Estimated by a model fitted to DFT

* Zr(10-11) grown on ThP(100): ML-r2SCAN+rVV10 work of separation (WoS) 2.44 J/m2
* I-42m Cu2HgSiTe4(001) on R-3m NaRhO2(10-14): ML-r2SCAN+rVV10 work of separation (WoS) 0.86 J/m2